Values estimated by a neural network for real and hypothetical materials (not calculations)

Formula & Symmetry & Theory & Estimated bandgap energy [eV] \\
\hline
Ba2MgPt & R3m & ML-r2SCAN+rVV10 & 0.00 \\